Estimates from a network trained on simulations for known or invented materials (not first-principles results).

| Compound | Symmetry | Method | Spontaneous magnetization [T] |
|---|---|---|---|
| tetragonal CoCr3N4 | P4/mmm, no. 123 | ML-r²SCAN | 0.003 |